Estimates, from a fitted model

Columns: ML-estimated band gap [eV]; ML-estimated formation enthalpy [eV/at.]
Ca3Mo0.25W0.75S6 | 1.92, -1.59
Sr3Ni1.9Al0.1O7 | 1.04, -2.14
LiTaPr2O6 | 4.51, -3.38
AgGa0.95In0.05Se2 | 1.73, -0.52
Sb2SO6 | 4.43, -1.50
SrSbNO2 [I4/mmm] | 2.43, -1.68
Na3AlSe0.6S2.4 | 3.50, -1.42
Bi2Se0.8S2.2 | 0.85, -0.31
Cs4Ge3B6O17 | 5.51, -2.42
RbGeVS5 [P-1] | 1.35, -0.89
Rb0.6K0.4GaS2 | 3.57, -1.25
cesium trifluoride | 3.65, -1.53
La2SnS5 | 1.50, -1.76
LiMg0.8Cd0.2P | 2.02, -0.83
Rb2.55Cs0.45NbO8 | 3.74, -1.57
Eu2Si14HN21 | 3.10, -1.29
Nb0.134Rh0.536O2 | 1.35, -0.86
Ba2YbTa5O16 | 3.73, -3.33
AlHS0.1O1.9 | 6.81, -2.54
PbBi0.16Sb1.84Te4 | 0.24, -0.20
Ca2SmInS5 | 2.63, -1.94
NaAlZrS4 | 2.70, -1.61
calcium peroxide [I4/mmm] | 5.14, -2.25
TlLaSb2O7 | 3.19, -2.08